* AuCuTeSe3 (space group No. 11): ML-DFT-r2SCAN shear modulus 19.7 GPa
* cubic TaC(100) on triclinic HfZrO4(001) [baddeleyite (001)], lattice match 2: ML-r2SCAN+rVV10 (remark: this method failed a lab check) work of separation 1.86 J/m2
* BiIrPdSr (space group No. 216): ML-DFT-HSE06 estimated band gap 0.00 eV
* K7Br9 (space group Pa-3): ML-r2SCAN+rVV10 electron effective mass m* 2.50 m0
* NiLi3Ge3As3S5 (space group No. 17), substitutional chromium impurity at the lithium site, defect formation energy minimized over growth conditions: ML-r2SCAN with HSE06 band edges (remark: further charges may be stable) formation energy ΔE_f with the Fermi level at the center of the bandgap 1.68 eV
* amorphous 51.3La2O3–31.9SiO2–16.8Sc2O3 (mol%): ML-DFT-r2SCAN (remark: a learned potential made the glass) formation energy -3.47 eV atom⁻¹
* Be9Mn2Ba2Fr6S17 (space group No. 72): ML-GW (G0W0 from HSE06) estimated band gap 2.35 eV
* amorphous 69.4WO3–26.9SiO2–3.6Y2O3 (mol%): ML-r2SCAN+rVV10 (remark: a learned potential made the glass) Young modulus 40.2 GPa
* Ta12CsGe12Sb8Se4 (space group No. 139): ML-r2SCAN+rVV10 estimated band gap 0.00 eV
* (210) B2 nickel beryllide surface: ML-DFT-PBEsol surface energy 2.81 J/m2
* AuCu on top of ZrO2, with 7 interfacial O atoms per nm²: ML-DFT-r2SCAN (remark: a learned potential made the glass) unrelaxed work of adhesion 2.90 J/m2
* Mg(0001) contact to 1L PtTe2: ML-r2SCAN+rVV10 rigid work of separation 0.70 J/m2
* WCuO3 (space group No. 148), substitutional vanadium impurity at the tungsten site: an ML model of the study of a defect (r2SCAN, against HSE06's band edges) (remark: further charges may be stable) energy of formation of the defect with the Fermi energy at the gap centre, in the growth limit that favours it 0.38 eV
* AuSb4Te7 (space group No. 164): ML-r2SCAN+rVV10 shear modulus 17.7 GPa
* amorphous Y55Ta29Si16 oxide: an ML model of a learned potential mass per unit volume 5.66 g/cm³
* MgSe0.6875S0.3125/AlSb, pseudomorphic on CdTe(001): ML-HSE06 with spin–orbit coupling (remark: this method failed a lab check) valence band step from AlSb to MgS0.3125Se0.6875 -1.88 eV